Provenance: each value below was estimated by a machine-learned model emulating the named method, and none was calculated or measured. Some random noise has been added.

The entry for 1L-MoTe2 with the Li_Te substitutional defect sitting right next to one P atom in place of a host Mo atom (remark: all defects neutral) records the ML-predicted hybrid DFT (HSE06) defect-pair binding energy as 2.06 eV.
ML-predicted hybrid DFT (HSE06) puts the incremental binding energy (separate cluster and interstitial minus the combined complex, all neutral) for the SeV complex in elemental silicon with an interstitial Na atom attached at 2.4 eV.
Note on the (V$_{Al}$–Br$_{O}$) defect complex in θ-Al$_{2}$O$_{3}$ (C2/m): binding energy E$_{b}$ (positive if bound) for neutral pair from neutral constituents with ML-predicted hybrid DFT (HSE06) is 7.8 eV.
The table lists the ML-predicted hybrid DFT (HSE06) E_b for neutral defects (energy released on pairing) for a C–Li defect pair (C_O–Li_i) in anatase titanium(IV) oxide (I41/amd) as 2.3 eV.
ML-predicted hybrid DFT (HSE06) predicts the pair binding energy for neutral pair from neutral constituents (positive if bound) for the As_{O}–F_{O} center in bixbyite indium oxide (Ia-3) to be 0.9 eV.
If ML-predicted r²SCAN+rVV10 is used for Cr(110) on niobium monoxide-type NbO(110) with Al at 1/4 monolayer coverage between them (remark: this method has passed no lab check, and failed one on pairs that react), the resulting work of adhesion (energy per area to part the interface into relaxed surfaces, leaving the impurity where the energy is lower) is about 3.3 J/m2.
According to ML-predicted hybrid DFT (HSE06), the binding energy (positive if they attract) (between neutral defects) for a chromium dopant on a gallium site adjacent to a magnesium dopant on a gallium site in zinc-blende gallium antimonide equals 0.6 eV.
ML-predicted r²SCAN+rVV10 work of adhesion (energy per area to part the interface into relaxed surfaces, leaving the impurity where the energy is lower) for Au(001) on SiO2(110) (rutile type) with Cl at an areal density of 10.6 nm^-2 between them (remark: this method failed a lab check: a work of adhesion's change between two substrates): about 0.6 J/m2.
With exchange and correlation described by ML-predicted DFT (r2SCAN), the interfacial segregation energy (energy at the preferred interface site, taking the semiconductor interior as zero) for In on a host lattice site at an interface site in the Ni3Si/Ge(110) stack (remark: an idealized interface) is -0.9 eV.
The relaxed work of separation (impurity left on the energetically preferred surface) obtained with ML-predicted DFT (r2SCAN) for rock salt-type TiN(110) coated with Co(0001), with O at an areal density of 6.3 nm^-2 at the boundary (remark: not checked against measurements) is about 1.2 J/m2.
For the Pd(001)/bixbyite-type Y2O3(110) junction incorporating Mn at a dose of 1.1e15 cm^-2 (remark: not checked against measurements), we find the ML-predicted DFT (r2SCAN) relaxed work of separation (cost per unit area of detaching the film, with the impurity on the more favourable face) to be 2.0 J/m2.
Q: What is the ML-predicted DFT (r2SCAN) dopant segregation energy (best interface site relative to the semiconductor interior, negative if the interface is preferred) for the Pd5B2/Si(100) interface with interstitial Zr (remark: an idealized interface)? A: -3.2 eV.
The complex binding energy for neutral pair from neutral constituents (energy released on pairing) obtained with ML-predicted hybrid DFT (HSE06) for the (C<sub>S</sub>–N<sub>S</sub>) defect complex in molybdenite (MoS<sub>2</sub>) (#194) is about 0.2 eV.
